Estimates for ideal, clean interfaces

Al2O3(0001) [R-3c] covered by ThO2(111) [Fm-3m] was studied in surrogate r2SCAN+rVV10, where its work of separation equals 1.56 J/m².
Sb2Se3(101) [Pnma] covered by SrHCl(001) [P4/nmm] was studied in surrogate r2SCAN+rVV10, where its work of separation equals 0.21 J/m².
Within surrogate r2SCAN+rVV10, CuGaS2(110) [I-42d] covered by Co2MnSi(211) [Fm-3m] (remark: this method failed a lab check: work of separation) is found to have a work of separation of 1.66 J/m².
Pm-3m VIr3(110) on F-43m ThNiSn(110) was studied in surrogate r2SCAN+rVV10 (remark: this method failed a lab check: work of separation), where its work of separation equals 4.11 J/m².
Pmn21 WTe2(001) on Im-3m Nb(110) was studied in surrogate r2SCAN+rVV10, where its work of separation equals 1.62 J/m².
Within surrogate r2SCAN+rVV10, Pm-3m YPd3(110) on Fd-3m LaPt2(110) is found to have a work of separation of 3.66 J/m².
Sr3Ti2O7(001) [I4/mmm] covered by BaTiO3(010) [Amm2] was studied in surrogate r2SCAN+rVV10, where its work of separation equals 0.73 J/m².
BAs(100) [F-43m] covered by Ti5Si4(101) [P4_12_12] was studied in surrogate r2SCAN+rVV10 (remark: this method failed a lab check: work of separation), where its work of separation equals 2.91 J/m².
Cmc21 Si2N2O(010) on Cmcm Ca3VN3(010) was studied in surrogate r2SCAN+rVV10, where its work of separation equals 2.61 J/m².
P-6m2 TaN(10-10) on P-3m1 Ag2F(01-11) was studied in surrogate r2SCAN+rVV10, where its work of separation equals 1.24 J/m².
Within surrogate r2SCAN+rVV10, Ga(010) bonded to MgWO4(−111) (remark: this method failed a lab check: a work of adhesion's change between two substrates) is found to have a work of separation of 0.67 J/m².
OsP2(101) [Pnnm] covered by BeTe(110) [F-43m] was studied in surrogate r2SCAN+rVV10, where its work of separation equals 1.08 J/m².
Within surrogate r2SCAN+rVV10, ThN(110) [Fm-3m] covered by Os(10-11) [P6_3/mmc] is found to have a work of separation of 3.26 J/m².
I4/mmm Y2BiO2(101) on Fd-3m Si(111) was studied in surrogate r2SCAN+rVV10 (remark: this method failed a lab check: work of separation), where its work of separation equals 2.03 J/m².
Ru(10-10) [P6_3/mmc] covered by TiH2(101) [I4/mmm] was studied in surrogate r2SCAN+rVV10, where its work of separation equals 4.26 J/m².
ZnO(10-10) [P6_3mc] covered by ZnS(100) [F-43m] was studied in surrogate r2SCAN+rVV10, where its work of separation equals 1.21 J/m².